Machine-learning estimates, not calculations

| crystal | theory | remark | work of separation [J m⁻²] |
|---|---|---|---|
| TiSi (210) deposited on TmIn3 (100) | surrogate r²SCAN+rVV10 | - | 2 |
| WN (10-10) deposited on Ru4Si3 (001) | surrogate r²SCAN+rVV10 | - | 1.8 |
| hexagonal NbN (10-10) deposited on ThN (100) | surrogate r²SCAN+rVV10 | - | 2.6 |
| P4/mmm Sr2Nb5O9(001) on I4/mcm Fe2B(101) | surrogate r²SCAN+rVV10 | - | 2.1 |
| Fd-3m YNi2(100) on P42/mnm RuIn3(001) | surrogate r²SCAN+rVV10 | this method failed a lab check: work of separation | 2.8 |
| Pt (100) deposited on ThNi2 (10-10) | surrogate r²SCAN+rVV10 | - | 5.6 |
| PtGe2 (010) deposited on Pd4Se (110) | surrogate r²SCAN+rVV10 | - | 3.1 |
| RuAl (110)/ilmenite-structured ZnTiO3 (0001) | surrogate r²SCAN+rVV10 | this method failed a lab check: a work of adhesion's change between two substrates | 1.3 |
| P4/mmm FeNi(001) on Pm-3m NdCd(100) | surrogate r²SCAN+rVV10 | - | 3.4 |
| YMg (111) deposited on Tm (0001) | surrogate r²SCAN+rVV10 | - | 2.1 |
| Zr3GeO8 (001) deposited on cubic BN (100) | surrogate r²SCAN+rVV10 | - | 4.4 |
| CaTiO3 (001) deposited on Bi2S3 (100) | surrogate r²SCAN+rVV10 | - | 0.6 |